Estimates for ideal, clean interfaces

1. orthorhombic Ir2Si(001) on an orthorhombic CaBr2(110) substrate: ML-predicted r2SCAN+rVV10 (remark: this method failed a lab check: work of separation) ideal work of separation (W_sep) 0.47 J/m²
2. Fd-3m Ti2C(111) on Pnnm InS(101): ML-predicted r2SCAN+rVV10 (remark: this method failed a lab check: work of separation) ideal work of separation (W_sep) 3.67 J/m²
3. cubic TiNiSn(110) on an orthorhombic Sr2SnS4(100) substrate: ML-predicted r2SCAN+rVV10 ideal work of separation (W_sep) 1.6 J/m²
4. I4/mcm Zr2Ni(110) on P63/mmc Sc2O2S(0001): ML-predicted r2SCAN+rVV10 (remark: this method failed a lab check: work of separation) ideal work of separation (W_sep) 1.81 J/m²
5. hexagonal BeO(10-10) on an orthorhombic Ca2SnO4(010) substrate: ML-predicted r2SCAN+rVV10 ideal work of separation (W_sep) 1.1 J/m²
6. α-Ti2Se(110) on a hexagonal Pd2Si(10-10) substrate: ML-predicted r2SCAN+rVV10 ideal work of separation (W_sep) 3.47 J/m²
7. P-4m2 InGaP2(100) [zincblende (110)] on Pnma BaCl2(100): ML-predicted r2SCAN+rVV10 ideal work of separation (W_sep) 0.41 J/m²
8. P63/mmc Ru(10-11) on Pnma BaI2(100): ML-predicted r2SCAN+rVV10 (remark: this method failed a lab check: work of separation) ideal work of separation (W_sep) 0.93 J/m²
9. F-43m ErNiSb(110) on Fm-3m Li2S(110): ML-predicted r2SCAN+rVV10 ideal work of separation (W_sep) 0.83 J/m²
10. orthorhombic AuSn4(110) on a tetragonal BAsO4(100) substrate: ML-predicted r2SCAN+rVV10 (remark: this method failed a lab check: work of separation) ideal work of separation (W_sep) 0.41 J/m²
11. TiSi2(010) [Cmcm] on an orthorhombic Si2N2O(110) substrate: ML-predicted r2SCAN+rVV10 (remark: this method failed a lab check: work of separation) ideal work of separation (W_sep) 2.72 J/m²
12. Cmcm Hf3AlN(010) on Im-3m Mo(110): ML-predicted r2SCAN+rVV10 ideal work of separation (W_sep) 4.92 J/m²
13. F-43m NbFeSb(100) on Pnma SrHfO3(010): ML-predicted r2SCAN+rVV10 ideal work of separation (W_sep) 1.7 J/m²
14. cubic PbS(111) on a rhombohedral SrZrN2(10-14) substrate: ML-predicted r2SCAN+rVV10 ideal work of separation (W_sep) 0.81 J/m²
15. hexagonal AuSn(10-11) on a rhombohedral RbTbSe2(11-20) substrate: ML-predicted r2SCAN+rVV10 (remark: this method failed a lab check: work of separation) ideal work of separation (W_sep) 0.94 J/m²
16. Pnma NiGe(101) on I4/mmm Pa(110): ML-predicted r2SCAN+rVV10 ideal work of separation (W_sep) 3.62 J/m²